crystal  space group  system  functional  remark  result
GaN (0001) contacted by Ni$_3$B  -  -  ML-r2SCAN with HSE06 band edges  this method failed a lab check  n-SBH 1.27 eV
Ni29Ir2O32  Cm  Ni migration by the vacancy mechanism, charge: 2, path: the easiest  ML-r2SCAN+U on a learned potential's paths  -  E$_{mig}$ 1.57 eV
Hf$_3$Te$_2$ (001) on La$_3$TaO$_7$ (001), lattice match 2  -  -  ML-r2SCAN+rVV10 with HSE06 band edges  this method failed a lab check  n-SBH 3.24 eV
Ni$_3$Sc on amorphous Al$_2$O$_3$  -  -  ML-r2SCAN meta-GGA  a learned potential made the glass  unrelaxed W$_{ad}$ 2.64 J m-2
magnesium hafnium oxide Mg$_2$Hf$_7$O$_{16}$  R-3, No. 148  -  ML-r2SCAN meta-GGA  -  high-frequency dielectric constant 4.28
two-layer ScI$_3$  -  -  ML-r2SCAN+rVV10  this method failed a lab check  separation energy per unit area 0.188 J m-2
Mn$_3$FeSi$_2$O$_8$  Pmc2$_1$, No. 26  -  ML-r2SCAN+U, with HSE06's ε∞  -  total (electronic + ionic) dielectric constant 10.7
Ba3Pd4S4  Immm  -  ML-r2SCAN meta-GGA  -  E$_{form}$ -1.31 eV/atom